Surrogate-model predictions for known or invented materials:

ML-r2SCAN predicts that CeHPo (space group P6̄m2, No. 187) has an E_f of -1.20 eV per atom.